Estimated by a model fitted to DFT

surrogate r2SCAN+rVV10 gives tantalum triselenide (10$\bar{2}$) (P2$_1$/m) grown on niobium monoboride (010) (Cmcm) a separation work of 2.6 J/m². surrogate r2SCAN+rVV10 gives gold(100) (Fm$\bar{3}$m) grown on titanium diboride (10$\bar{1}$2) (P6/mmm) a separation work of 3.3 J/m². surrogate r2SCAN+rVV10 gives zirconium(0001) on top of V-terminated cubic perovskite-type SrVO$_3$(001) (remark: this method has passed no lab check, and failed one on pairs that react) an ideal work of separation (W$_{sep}$) of 3.6 J/m². surrogate r2SCAN+rVV10 gives FeNi(100) (P4/mmm) grown on tantalum triselenide (001) (P2$_1$/m) a separation work of 2.1 J/m². surrogate r2SCAN+rVV10 gives indium bismuthide (001) (P4/nmm) grown on strontium yttrium oxide (001) (Pnma) (remark: this method failed a lab check: work of separation) a separation work of 0.5 J/m². surrogate r2SCAN+rVV10 predicts that zinc thiogallate (100) (I$\bar{4}$) grown on calcium metaantimonate (10$\bar{1}$2) (P$\bar{3}$1m) has a separation work of 1 J/m². surrogate r2SCAN+rVV10 gives molybdenum monocarbide (10$\bar{1}$0) (P$\bar{6}$m2) grown on calcium stannate (010) (Pnma) (remark: this method failed a lab check: work of separation) a separation work of 2.3 J/m². surrogate r2SCAN+rVV10 gives Ta$_4$AlC$_3$(0001) (P6$_3$/mmc) grown on VRh$_3$(100) (Pm$\bar{3}$m) a separation work of 5.8 J/m².